# Neural-network predictions for materials that may not exist (not calculations)

When an a-Sc0.9Ca0.1O1.45/GaN gate stack is calculated with ML-r²SCAN with hybrid band edges (remark: a learned potential made the glass; this method failed a lab check), the conduction band offset (Sc0.9Ca0.1O1.45 relative to GaN) is 1.74 eV. When amorphous Sc0.7Al0.3O1.5 on GaN is calculated with ML-r²SCAN with hybrid band edges (remark: a learned potential made the glass; this method failed a lab check), the conduction band offset (Sc0.7Al0.3O1.5 relative to GaN) is 2.00 eV. When amorphous Hf0.9Mg0.1O1.38N0.35 on monolayer MoSe2 is calculated with ML-r²SCAN with hybrid band edges (remark: a learned potential made the glass; this method failed a lab check), the conduction band offset (Hf0.9Mg0.1O1.38N0.35 relative to MoSe2) is 1.86 eV. When an a-Ta0.8Si0.2O2.06N0.23/InAlAs2 gate stack is calculated with ML-r²SCAN with hybrid band edges (remark: a learned potential made the glass; this method failed a lab check), the conduction band offset (Ta0.8Si0.2O2.06N0.23 relative to InAlAs2) is 0.90 eV.